Predictions of a model fitted to DFT for real and hypothetical materials:

Compound & Space group & System & Method & Remark & (0/−1) thermodynamic transition level above the valence band edge [eV] \\
\hline
yttrium niobate (YNbO4) & R-3m, rhombohedral & missing niobium atom (V_Nb) & ML-r2SCAN with HSE06 band edges & further charges may be stable & 2.2 \\